Estimated by a model fitted to DFT

compound & symmetry & system & theory & binding energy (positive if bound) for neutral pair from neutral constituents [eV] \\
\hline
hexagonal La2O3 & P-3m1 & C on La's site next to Si on O's site & ML-predicted HSE06 & 4.41 \\